Output of a DFT surrogate for possibly hypothetical materials.

[ML-r2SCAN+rVV10 with HSE06 band edges] hexagonal GaS(0001)/rhombohedral BaTiO3(11-20) junction: E_v(film) - E_v(substrate) = 1.1 eV
[ML-r2SCAN+rVV10 with HSE06 band edges] cubic K2O(111)/CdSb-type ZnAs(100) junction: E_v(film) - E_v(substrate) = 0.2 eV
[ML-r2SCAN+rVV10 with HSE06 band edges] Fm-3m Li3Sb(100) on Fm-3m SrO(100), fit 2: E_v(film) - E_v(substrate) = 3.6 eV
[ML-r2SCAN+rVV10 with HSE06 band edges] rock-salt KF(100)/cubic Ge(110) junction, lattice match 2: E_v(film) - E_v(substrate) = -4.2 eV